Machine-learning estimates for real and hypothetical materials

formula & symmetry & case & functional & remark & result \\
\hline
non-crystalline Hf0.46Ti0.39Al0.15O1.93 & - & - & ML-r²SCAN+rVV10 & a learned potential made the glass & formation energy -3.49 eV/atom \\
Mg2GaN & No. 194 & (10-11) surface & ML-r²SCAN & - & work function 3.37 eV \\
K3SbTe2Se2 & P1 & (010) surface & ML-r²SCAN+rVV10 & - & surface energy 0.27 J/m2 \\
lead fluoride (111)/platinum(II) sulfide (101) & - & - & ML-r²SCAN+rVV10 with HSE06 band edges & - & valence offset (film less substrate) -2.35 eV \\
cadmium(0001)/barium oxide (110) (rock salt type) & - & - & ML-r²SCAN+rVV10 with HSE06 band edges & - & electron barrier 0.68 eV \\
Ni6MnO8 & No. 225 & - & ML-r²SCAN+U & - & mean electron effective mass 1.20 m_e \\
K2NaPO4 & Pnma & - & ML-r²SCAN & - & static dielectric constant 6.8 \\
Gd3GaO6 & No. 36 & (110) surface & ML-r²SCAN & - & ionization energy 5.33 eV \\
ScSiTe3 & No. 162 & F(Te) defect, at the defect's most favorable μ limit & ML-r²SCAN+rVV10 with HSE06 band edges & further charges may be stable & formation energy with Fermi level in mid gap 1.61 eV \\
Ga7Ir2 & No. 63 & - & ML-r²SCAN & - & formation energy -0.31 eV/atom \\
Mo(110) on YAlO3(100) (orthorhombic perovskite structure) & - & - & ML-r²SCAN+rVV10 & this method failed a lab check & work of separation 1.82 J/m² \\
Ga2ZrAl & Fm-3m & - & ML-r²SCAN & - & plasma frequency 7.00 eV \\
β-Al0.75In0.5Ga0.75O3/β-Al0.75Ga1.25O3 on β-Al1.25Ga0.75O3(001) & - & - & an ML model of a dielectric-dependent hybrid + SOC & this method failed a lab check & hole barrier from the first layer into the second 0.28 eV \\
ordered Sr0.6Ca0.4La3Si & No. 31 & - & ML-r²SCAN & - & bulk modulus 30.1 GPa \\
Am6HfO12 & No. 148 & - & ML-r²SCAN & - & plasma frequency 0.73 eV \\
a-Sc0.6Nb0.4O1.9 in contact with 4H-SiC & - & - & ML-r²SCAN with hybrid band edges & a learned potential made the glass; this method failed a lab check & electron barrier -0.05 eV \\
InGaP2(110) with a HfIr3 overlayer & - & - & ML-r²SCAN with HSE06 band edges & this method failed a lab check & electron barrier 0.76 eV \\
film of crystalline IrTa on a-Al2O3 & - & - & ML-r²SCAN & a learned potential made the glass & unrelaxed work of separation 3.35 J/m² \\
HfCo2Ga3 & No. 191 & - & ML-r²SCAN & - & shear modulus 83 GPa \\
CaTa4C5 & No. 87 & (001) surface & ML-r²SCAN & - & surface energy 1.27 J/m2 \\
CuAuGa & No. 186 & - & ML-HSE06 & - & estimated band gap 0.00 eV \\
calcium manganite (010)/magnesium oxide (100) interface & - & - & ML-r²SCAN+rVV10 & this method failed a lab check & work of separation 2.33 J/m² \\
Ce2SeBr2 & No. 166 & (0001) surface & ML-RPBE & - & surface energy 0.03 J/m2 \\
Y2CuGe3 & No. 191 & (11-26) surface & ML-r²SCAN+rVV10 & - & surface energy 1.23 J/m2 \\